Estimates for ideal, clean interfaces

## body-centered tetragonal In(001)/cubic C(100) junction
surrogate r2SCAN+rVV10 results
remark: this method failed a lab check: work of separation
interfacial work of separation: 3.11 J/m^2

## Fd-3m ScNi2(111) on Pmmn RuB2(100)
surrogate r2SCAN+rVV10 results
interfacial work of separation: 4.73 J/m^2

## Ni(001)/W2B(101)
surrogate r2SCAN+rVV10 results
remark: this method has passed no lab check, and failed one on pairs that react
interfacial work of separation: 5.01 J/m^2

## cubic LuS(100)/rhombohedral KErS2(10-11) junction
surrogate r2SCAN+rVV10 results
remark: this method failed a lab check: work of separation
interfacial work of separation: 0.8 J/m^2

## P63/m Nb3S4(10-10) on Fddd Sc2Se3(001)
surrogate r2SCAN+rVV10 results
remark: this method failed a lab check: work of separation
interfacial work of separation: 1.11 J/m^2

## tetragonal PtS(101)/α-CdP2(010) junction
surrogate r2SCAN+rVV10 results
interfacial work of separation: 0.71 J/m^2

## rhombohedral Bi(0001)/trigonal CaMg2As2(10-11) junction
surrogate r2SCAN+rVV10 results
remark: this method failed a lab check: work of separation
interfacial work of separation: 0.44 J/m^2

## orthorhombic Na2PtO2(001)/monoclinic LaTaO4(001) junction
surrogate r2SCAN+rVV10 results
interfacial work of separation: 1.07 J/m^2